These calculated values have been blurred a little, so none is exact

With approximate r2SCAN meta-GGA, we obtain for B migration by the interstitial mechanism in ZnSe (F-43m) (zinc-blende, charge +3) a 3D migration barrier of 1.06 eV.
With approximate r2SCAN meta-GGA, we obtain for interstitial tungsten diffusion in diamond-cubic carbon (q=0) a 3D migration barrier of 3.59 eV.
Calculations on interstitial carbon diffusion in bulk 2H-tungsten(IV) sulfide (q=0) with approximate HSE06 hybrid DFT yield a migration barrier in the (0 0 1) plane of 2.41 eV.
With approximate HSE06 hybrid DFT, we obtain for interstitial argon diffusion in polar orthorhombic hafnium(IV) oxide (q=0) a migration barrier along [1 0 0] of 1.74 eV.